Estimates, from a fitted model

OK so SnCl4 has an ML-estimated formation enthalpy of -1.0 eV/atom.